A fitted model's guesses for possibly hypothetical materials (not simulated directly)

We ran ML-r2SCAN meta-GGA on GaNPtSr2 [P21/m] and found that its bulk resistivity × electron mean free path is 29.1 ×10⁻¹⁶ Ω m².
We ran ML-r²SCAN+rVV10 on LaY7Ni2Bi10 [I4mm] and found that its bulk resistivity × electron mean free path is 42.0 ×10⁻¹⁶ Ω m².
When Al3Mg2Pd2 [C2/m] is calculated with ML-r2SCAN meta-GGA, the bulk resistivity × electron mean free path is 14.8 ×10⁻¹⁶ Ω m².
When Z phase (CrNNb) is calculated with ML-r2SCAN meta-GGA, the bulk resistivity × electron mean free path is 13.4 ×10⁻¹⁶ Ω m².
When GaLa4Rh3 [P4/mmm] is calculated with ML-r2SCAN meta-GGA, the bulk resistivity × electron mean free path is 17.5 ×10⁻¹⁶ Ω m².
When Ca2Pt4AgGe3 [P-4m2] is calculated with ML-r2SCAN meta-GGA, the bulk resistivity × electron mean free path is 14.1 ×10⁻¹⁶ Ω m².
When CuRu2V [P42/mmc] is calculated with ML-r2SCAN meta-GGA, the bulk resistivity × electron mean free path is 8.7 ×10⁻¹⁶ Ω m².
When Al6Au3Sc5Ti9 [Fm-3m] is calculated with ML-r2SCAN meta-GGA, the bulk resistivity × electron mean free path is 45.9 ×10⁻¹⁶ Ω m².
We ran ML-r2SCAN meta-GGA on Al8Hf3Ir16Nb6Zn3 [R3m] and found that its bulk resistivity × electron mean free path is 39.8 ×10⁻¹⁶ Ω m².
When Nb7Ti5 [Cmmm] is calculated with ML-r2SCAN meta-GGA, the bulk resistivity × electron mean free path is 8.6 ×10⁻¹⁶ Ω m².
We ran ML-r2SCAN meta-GGA on SbTa5 [Cmmm] and found that its bulk resistivity × electron mean free path is 14.2 ×10⁻¹⁶ Ω m².
We ran ML-r2SCAN meta-GGA on AlC3Hf6Se9Ti2 [C2/m] and found that its bulk resistivity × electron mean free path is 45.3 ×10⁻¹⁶ Ω m².